Surrogate-model predictions

P63/mmc Sr(0001) on P63/mcm Ti5Si3(10-10) was studied in ML-r2SCAN+rVV10, where its work of separation equals 1.9 J/m².
a V2B3(111) (Cmcm)/Li(110) (Im-3m) junction was studied in ML-r2SCAN+rVV10, where its work of separation equals 2.3 J/m².
a W(110) (Pm-3n)/Sc5Ge3(10-10) (P6_3/mcm) junction was studied in ML-r2SCAN+rVV10, where its work of separation equals 3.6 J/m².
Within ML-r2SCAN+rVV10, F-43m NiMnSb(110) on I41/amd Sn(100) is found to have a work of separation of 1.5 J/m².
a Na(110) (Im-3m)/CoGe(001) (C2/m) junction was studied in ML-r2SCAN+rVV10, where its work of separation equals 1.4 J/m².
a Co2MnGe(110) (Fm-3m)/BaNbO3(100) (Pm-3m) junction was studied in ML-r2SCAN+rVV10, where its work of separation equals 2.3 J/m².
a Nb2Se(001) (C2/m)/CaMg2N2(10-11) (P-3m1) junction was studied in ML-r2SCAN+rVV10 (remark: this method failed a lab check: work of separation), where its work of separation equals 1.4 J/m².
Within ML-r2SCAN+rVV10, a TiN(100) (Fm-3m)/Rh2S3(100) (Pbcn) junction (remark: this method failed a lab check: work of separation) is found to have a work of separation of 1.4 J/m².
Fm-3m Pd(111) on C2/m Nb2Se(100) was studied in ML-r2SCAN+rVV10, where its work of separation equals 3.2 J/m².
Within ML-r2SCAN+rVV10, a Cu(100) (Fm-3m)/HfSi2(010) (Cmcm) junction is found to have a work of separation of 4.3 J/m².
a Fe(110) (Im-3m)/SrZrO3(001) (Pnma) junction was studied in ML-r2SCAN+rVV10 (remark: this method failed a lab check: work of separation), where its work of separation equals 1.7 J/m².
Within ML-r2SCAN+rVV10, Pmmn Cu3Sn(001) on Fm-3m VN(100) is found to have a work of separation of 1.1 J/m².